Surrogate-model predictions

Crystal  Functional  Remark  Work of separation [J/m²]
bcc Li (110)/monoclinic Pt3Si (11-1) interface  ML-predicted r²SCAN+rVV10  -  3
fcc Pd (100)/hexagonal InGaO3 (0001) interface  ML-predicted r²SCAN+rVV10  this method failed a lab check: work of separation  1.3
orthorhombic Bi2S3 (100)/orthorhombic Bi2TeO5 (100) interface  ML-predicted r²SCAN+rVV10  -  0.3
tetragonal YSi2 (101)/rhombohedral RbHoSe2 (10-14) interface  ML-predicted r²SCAN+rVV10  this method failed a lab check: work of separation  0.8
R-3 ZnGeO3(0001) on C2/m In2Ge2O7(110)  ML-predicted r²SCAN+rVV10  -  0.7
Cu3Au-type PaIr3 (100)/tetragonal CdSnP2 (100) interface  ML-predicted r²SCAN+rVV10  this method failed a lab check: work of separation  3.4
fcc Pt (111)/cubic GaSb (111)A interface  ML-predicted r²SCAN+rVV10  this method failed a lab check: work of separation  2.6
pyrochlore Ca2Nb2O7 (110)/cubic InAs (110) interface  ML-predicted r²SCAN+rVV10  -  0.4
cubic ZrO2 (111)/orthorhombic BaI2 (001) interface  ML-predicted r²SCAN+rVV10  -  0.4
antifluorite Ir2P (111)/hexagonal TaSi2 (10-11) interface  ML-predicted r²SCAN+rVV10  -  3.8
Fm-3m ThN(100) on I41/a SrWO4(112)  ML-predicted r²SCAN+rVV10  this method failed a lab check: work of separation  1.6
tetragonal LaOCl (001)/cubic SrF2 (111) interface  ML-predicted r²SCAN+rVV10  -  0.3
cubic InSb (100)/rhombohedral YOF (0001) interface  ML-predicted r²SCAN+rVV10  -  0.3
L21 Co2FeAl (110)/β′-TaRu (111) interface  ML-predicted r²SCAN+rVV10  -  4.4
Pm-3m LaCd(110) on P63/mmc Zn(0001)  ML-predicted r²SCAN+rVV10  -  1.8
hcp Lu (10-11)/orthorhombic CaSO4 (001) interface  ML-predicted r²SCAN+rVV10  this method failed a lab check: work of separation  0.9
cubic Si (100)/trigonal SrMg2As2 (0001) interface  ML-predicted r²SCAN+rVV10  -  1.1
tetragonal ZnP2 (001)/cubic PrN (100) interface  ML-predicted r²SCAN+rVV10  -  1.1
tetragonal FePd (001)/α2-Ti3Al (0001) interface  ML-predicted r²SCAN+rVV10  -  4.6
cubic VH2 (110)/tetragonal FePt (101) interface  ML-predicted r²SCAN+rVV10  -  3.2
trigonal Co2AlSi2 (11-20)/hexagonal Mg (0001) interface  ML-predicted r²SCAN+rVV10  -  2.1
cubic LuRh2 (110)/trigonal Ti2O (0001) interface  ML-predicted r²SCAN+rVV10  -  5.3
C15 LuIr2 (111)/orthorhombic GeS (100) interface  ML-predicted r²SCAN+rVV10  this method failed a lab check: work of separation  2.1
orthorhombic Ni2Ge (100)/rhombohedral LiPb (01-12) interface  ML-predicted r²SCAN+rVV10  -  1.6
P6/mmm CoSn(0001) on P4/nmm ZrSiS(001)  ML-predicted r²SCAN+rVV10  -  1.4
cubic LuMg (100)/orthorhombic Cs2Se3 (010) interface  ML-predicted r²SCAN+rVV10  this method failed a lab check: work of separation  2.4
cubic CoO (100)/cubic SrS (100) interface  ML-predicted r²SCAN+rVV10  -  0.6
Bi (0001) on MoB2 (01−12) (rhombohedral MoB2 type)  ML-predicted r²SCAN+rVV10  this method has passed no lab check, and failed one on pairs that react  1.4
tetragonal Hf3Te2 (001)/CrB-type TaB (111) interface  ML-predicted r²SCAN+rVV10  -  1.1
Pm-3m TmAu(100) on Fm-3m Co2MnGe(100)  ML-predicted r²SCAN+rVV10  -  3.8
cubic YB12 (110)/antifluorite Mg2Si (110) interface  ML-predicted r²SCAN+rVV10  this method failed a lab check: work of separation  2.2
Rh (001) on NbSi2 (0001) (C40 type)  ML-predicted r²SCAN+rVV10  this method has passed no lab check, and failed one on pairs that react  5.3